ClGeHSi [P3m1] by ML-DFT-r2SCAN => shear modulus 12 GPa